Machine-learning estimates, not calculations

Within estimated r²SCAN+rVV10, orthorhombic Ba3P4 (110) with a hexagonal tantalum diboride (10-12) overlayer (remark: this method failed a lab check: work of separation) is found to have a work of separation of 2.3 J/m².
Within estimated r²SCAN+rVV10, Pmmn Cu3Al(001) on Fm-3m MgS(100) (remark: this method failed a lab check: work of separation) is found to have a work of separation of 0.7 J/m².
Within estimated r²SCAN+rVV10, orthorhombic copper germanium telluride (010) with a MAX-phase Ti2GaN (0001) overlayer is found to have a work of separation of 2.7 J/m².
tetragonal NbPd3 (112) with a tetragonal dinickel boride (110) overlayer was studied in estimated r²SCAN+rVV10, where its work of separation equals 4 J/m².
pyroxene-type BiGaO3 (001) with an orthorhombic palladium monosilicide (011) overlayer was studied in estimated r²SCAN+rVV10 (remark: this method failed a lab check: work of separation), where its work of separation equals 1.5 J/m².
cubic cesium fluoride (100) with a rhombohedral Ba2BiSbO6 (11-20) overlayer was studied in estimated r²SCAN+rVV10, where its work of separation equals 0.4 J/m².
Within estimated r²SCAN+rVV10, wurtz-stannite Cu2CdSiS4 (010) with an orthorhombic nickel monosilicide (011) overlayer (remark: this method failed a lab check: work of separation) is found to have a work of separation of 1.1 J/m².
rhombohedral zinc hexafluorostannate (01-12) with a cubic lithium bromide (100) overlayer was studied in estimated r²SCAN+rVV10, where its work of separation equals 0.4 J/m².